Values estimated by a neural network (not calculations):

Calculations on KNa2BO3 (Pnma) with ML-DFT-r2SCAN yield an integrated IR intensity (strongest peak) of 992 km/mol.
With ML-r2SCAN+rVV10 and r2SCAN, we obtain for InSbO3 (R-3) an integrated IR intensity (strongest peak) of 1463 km/mol.
Calculations on Mn4Si7 (P-4c2) with ML-r2SCAN and PBEsol+U yield an integrated IR intensity (strongest peak) of 5264 km/mol.
Calculations on Cs3Ca2HgF9 (P-3m1) with ML-r2SCAN and HSE06 yield an integrated IR intensity (strongest peak) of 1298 km/mol.
With ML-r2SCAN+rVV10 and r2SCAN, we obtain for AlGa3S4 (P63mc) an integrated IR intensity (strongest peak) of 1047 km/mol.
Calculations on K2TlBSe3 (P2_1/m) with ML-r2SCAN+rVV10 and r2SCAN yield an integrated IR intensity (strongest peak) of 567 km/mol.
With ML-r2SCAN+rVV10 and r2SCAN, we obtain for Rb3TlZn2Cl2F6 (P2) an integrated IR intensity (strongest peak) of 456 km/mol.
Calculations on barium orthoborate (R-3c) with ML-DFT-r2SCAN yield an integrated IR intensity (strongest peak) of 3425 km/mol.
Calculations on SiSn4Ge3O12 (P1) with ML-r2SCAN+rVV10 and r2SCAN yield an integrated IR intensity (strongest peak) of 1845 km/mol.
With ML-r2SCAN+U and HSE06, we obtain for Ni(ClO4)F (C2/c) an integrated IR intensity (strongest peak) of 883 km/mol.
With ML-PBEsol+U, we obtain for BaCa2Te2Ru3SeO18 (R-3m) an integrated IR intensity (strongest peak) of 6971 km/mol.
With ML-DFT-r2SCAN, we obtain for Tl2BiInSe4 (R-3m) an integrated IR intensity (strongest peak) of 1275 km/mol.
With ML-r2SCAN+rVV10 and r2SCAN, we obtain for ZnGa6SiAs8 (F-43m) an integrated IR intensity (strongest peak) of 1546 km/mol.
Calculations on In2BAs3O12 (P6_3/m) with ML-DFT-r2SCAN yield an integrated IR intensity (strongest peak) of 3950 km/mol.
Calculations on Ba3Bi2O (Pbam) with ML-r2SCAN+rVV10 and r2SCAN yield an integrated IR intensity (strongest peak) of 617 km/mol.
With ML-r2SCAN and PBEsol+U, we obtain for AgRhTiS4 (Cm) an integrated IR intensity (strongest peak) of 728 km/mol.
Calculations on AgInSnS4 (Imma) with ML-DFT-r2SCAN yield an integrated IR intensity (strongest peak) of 628 km/mol.
With ML-r2SCAN and HSE06, we obtain for La15LuO24 (C2) an integrated IR intensity (strongest peak) of 4841 km/mol.
Calculations on BeSiAs2 (I-42d) with ML-DFT-r2SCAN yield an integrated IR intensity (strongest peak) of 349 km/mol.
Calculations on Ba3Sn2Te4Pb3S4 (P21/m) with ML-r2SCAN+rVV10 and r2SCAN yield an integrated IR intensity (strongest peak) of 1048 km/mol.
With ML-DFT-r2SCAN, we obtain for DyMoO4F (P2_1/c) an integrated IR intensity (strongest peak) of 1117 km/mol.
With ML-r2SCAN+rVV10 and HSE06, we obtain for SrGeSe2 (Cc) an integrated IR intensity (strongest peak) of 200 km/mol.
With ML-DFT-r2SCAN, we obtain for PbHf3O8 (Amm2) an integrated IR intensity (strongest peak) of 2732 km/mol.
Calculations on ZrTiV2O6 (R3) with ML-r2SCAN+U and HSE06 yield an integrated IR intensity (strongest peak) of 3478 km/mol.